Approximate values from a learned model (not first-principles results).

With ML-r2SCAN, we obtain for the (001) surface plane of tetragonal V₂ZnK₂O₇ in P4̄2₁m, No. 113 a γ_surf of 0.37 J/m^2. With ML-r2SCAN, we obtain for orthorhombic Cu₂Ti in Pbam, No. 55 a ħω_p of 3.12 eV. With ML-r2SCAN, we obtain for a neutral Te-site vacancy (V_Te) in rhombohedral Mo₆EuTe₈ in R3̄, No. 148 (tellurium-rich environment) a defect formation enthalpy ΔHf of 2.39 eV. Calculations on YSe/O-terminated diamond(110) with ML-r2SCAN yield a γ_int of -3.45 J/m^2. With ML-r²SCAN+rVV10, we obtain for triclinic Bi₂Ac in P1̄, No. 2 an enthalpy of formation of -0.84 eV atom⁻¹. With ML-r²SCAN with HSE06 band edges, we obtain for a Zr interstitial (Zrᵢ) in cubic ZrSrO₃ in Pm3̄m, No. 221 (remark: further charges may be stable) an acceptor ionization energy (0/-1) of 4.53 eV. Calculations on tetragonal Sn₁₅Mg₁₆SiP₃₂ in I4̄, No. 82 with ML-r2SCAN yield an optical dielectric constant calculated with r2SCAN of 8.1. Calculations on an Al(111)/ScNiSb(100) Schottky contact with ML-r²SCAN+rVV10 with HSE06 band edges (remark: this method failed a lab check) yield an electron injection barrier of 0.20 eV.